Ag₂BiInS₄ in Pmn2₁ by ML-HSE06 -> electronic permittivity 6.70
AuCu on top of c-BN (110) by ML-r²SCAN with HSE06 band edges (remark: this method failed a lab check) -> electron barrier 2.52 eV